{"compound": "YRu2B2Ca", "space_group": "I4/mmm", "system": "neutral ruthenium monovacancy, ruthenium-rich environment", "method": "ML-r²SCAN", "E_f [eV]": 2.46}
{"compound": "Ca2Zr5Ge2IrO10", "space_group": "I4/m", "system": "neutral zirconium monovacancy, zirconium-rich environment", "method": "ML-r²SCAN", "E_f [eV]": 4.22}
{"compound": "NiTa24S49", "space_group": "Cm", "system": "neutral sulfur monovacancy, sulfur-rich environment", "method": "ML-r²SCAN+rVV10", "E_f [eV]": 2.41}
{"compound": "CaNbAlCoO8", "space_group": "P21/c", "system": "neutral oxygen monovacancy, oxygen-rich environment", "method": "ML-r²SCAN", "E_f [eV]": 0.13}
{"compound": "Pt2Zn3", "space_group": "I4/mmm", "system": "neutral platinum monovacancy, platinum-rich environment", "method": "ML-r²SCAN", "E_f [eV]": 1.31}
{"compound": "C11H14N4O7", "space_group": "P-1", "system": "neutral hydrogen monovacancy, hydrogen-rich environment", "method": "ML-r²SCAN", "E_f [eV]": 1.94}
{"compound": "Hf3IrC", "space_group": "Cmcm", "system": "neutral carbon monovacancy, carbon-rich environment", "method": "ML-r²SCAN", "E_f [eV]": 2.50}
{"compound": "CuAuVO5", "space_group": "C2/m", "system": "neutral vanadium monovacancy, vanadium-rich environment", "method": "ML-r²SCAN+U", "E_f [eV]": 11.25}
{"compound": "scandium digermanide", "space_group": "P6/mmm", "system": "neutral germanium monovacancy, germanium-rich environment", "method": "ML-r²SCAN", "E_f [eV]": -0.06}
{"compound": "RuSn3P2", "space_group": "Pbcn", "system": "neutral Sn vacancy, Sn-rich", "method": "ML-r²SCAN", "E_f [eV]": 2.02}
{"compound": "HfGaSi", "space_group": "Cmcm", "system": "neutral hafnium monovacancy, hafnium-rich environment", "method": "ML-r²SCAN", "E_f [eV]": 3.23}
{"compound": "FeNiPd6", "space_group": "P2/m", "system": "neutral iron monovacancy, iron-rich environment", "method": "ML-r²SCAN", "E_f [eV]": 1.75}